Surrogate-model predictions

monoclinic HfO2, Li–N defect pair (Li_i–N_i)
functional: ML-predicted DFT-HSE06
remark: shallow levels aren't counted
(3+/2+) defect level above the top of the valence band: 1.79 eV

4H-SiC, Be–Li defect pair (Be_Si–Li_i)
functional: ML-predicted DFT-HSE06
Eb for Be_Si (q = -2) + Li_i (q = +1) -> (Be_Si–Li_i) (q = -1) (energy released on pairing): 2.1 eV

baddeleyite (ZrO2), F–Si defect pair (F_O–Si_O)
functional: surrogate DFT-HSE06
remark: shallow levels aren't counted
(3+/+) defect level above the top of the valence band: 2.72 eV